{"formula": "Zr3TiO8", "sg": "P-1", "xc": "ML-HSE06, on the structure from r²SCAN", "ε_∞ (HSE06)": 4.86}
{"formula": "AlP/In0.375Al0.3125Ga0.3125P heterostructure, (001) orientation, at the in-plane lattice constant of GaAs", "xc": "ML-HSE06 + SOC", "remark": "this method failed a lab check", "conduction band offset E_c(In0.375Al0.3125Ga0.3125P) − E_c(AlP) [eV]": 0.49}